# Estimates from a network trained on simulations for known or invented materials (not first-principles results)

Task: estimate the ML model of a dielectric-dependent hybrid+SOC result for PbHfO3/LaSc0.25Y0.75O3 on KTaO3(001) (remark: this method failed a lab check).
Answer: valence band discontinuity ΔEv (positive if higher in PbHfO₃) 0.66 eV

Q: What does an ML model of a dielectric-dependent hybrid+SOC give for the interface of PbSn₀.₅Ti₀.₅O₃ with LaScO₃ grown on BaHf₀.₇₅Ti₀.₂₅O₃(001) (remark: this method failed a lab check)?
A: The valence band discontinuity ΔEv (positive if higher in PbSn₀.₅Ti₀.₅O₃) is 0.75 eV.

Q: What does an ML model of a dielectric-dependent hybrid+SOC give for the interface of YGa₀.₇₅Sc₀.₂₅O₃ with LaAl₀.₇₅Ga₀.₂₅O₃ grown on YGa₀.₇₅Sc₀.₂₅O₃(001) (remark: this method failed a lab check)?
A: The valence band discontinuity ΔEv (positive if higher in YGa₀.₇₅Sc₀.₂₅O₃) is -0.16 eV.

Q: What does an ML model of a dielectric-dependent hybrid+SOC give for CaSnO3/PbSnO3 on BiLuO3(001) (remark: this method failed a lab check)?
A: The valence band discontinuity ΔEv (positive if higher in CaSnO₃) is -1.10 eV.

Q: What does an ML model of a dielectric-dependent hybrid+SOC give for β-Al0.5Ga1.5O3/β-Al0.75In0.25GaO3 on β-Al0.75Ga1.25O3(001) (remark: this method failed a lab check)?
A: The valence band discontinuity ΔEv (positive if higher in β-Al₀.₅Ga₁.₅O₃) is 0.00 eV.

Q: What does an ML model of a dielectric-dependent hybrid+SOC give for β-AlGaO3/β-Al0.25In0.25Ga1.5O3 on β-Al0.5Ga1.5O3(001) (remark: this method failed a lab check)?
A: The valence band discontinuity ΔEv (positive if higher in β-AlGaO₃) is -0.16 eV.

Task: estimate the ML model of a dielectric-dependent hybrid+SOC result for the interface of LaAl₀.₅Lu₀.₅O₃ with Ba₀.₅Ca₀.₅SnO₃ grown on NdScO₃(001) (remark: this method failed a lab check).
Answer: valence band discontinuity ΔEv (positive if higher in LaAl₀.₅Lu₀.₅O₃) 1.03 eV

Task: estimate the ML model of a dielectric-dependent hybrid+SOC result for AgNbO3/Ba0.5Sr0.5Sn0.5Ti0.5O3 on LaAlO3(001) (remark: this method failed a lab check).
Answer: valence band discontinuity ΔEv (positive if higher in AgNbO₃) 1.37 eV

Q: What does an ML model of a dielectric-dependent hybrid+SOC give for the interface of β-(In₀.₁₂₅Ga₀.₈₇₅)₂O₃ with β-Al₁.₂₅In₀.₅Ga₀.₂₅O₃ grown on β-Al₀.₂₅Ga₁.₇₅O₃(010) (remark: this method failed a lab check)?
A: The valence band discontinuity ΔEv (positive if higher in β-In₀.₂₅Ga₁.₇₅O₃) is 0.11 eV.

Q: What does an ML model of a dielectric-dependent hybrid+SOC give for the interface of BaTiO₃ with La₀.₅Bi₀.₅ScO₃ grown on NdScO₃(001) (remark: this method failed a lab check)?
A: The valence band discontinuity ΔEv (positive if higher in BaTiO₃) is -0.59 eV.

Q: What does an ML model of a dielectric-dependent hybrid+SOC give for Ca0.5Pb0.5HfO3/Ba0.5Pb0.5SnO3 on LaScO3(001) (remark: this method failed a lab check)?
A: The valence band discontinuity ΔEv (positive if higher in Ca₀.₅Pb₀.₅HfO₃) is 1.04 eV.

Q: What does an ML model of a dielectric-dependent hybrid+SOC give for the interface of β-AlIn₀.₅Ga₀.₅O₃ with β-AlGaO₃ grown on β-Al₀.₅In₀.₂₅Ga₁.₂₅O₃(010) (remark: this method failed a lab check)?
A: The valence band discontinuity ΔEv (positive if higher in β-AlIn₀.₅Ga₀.₅O₃) is -0.05 eV.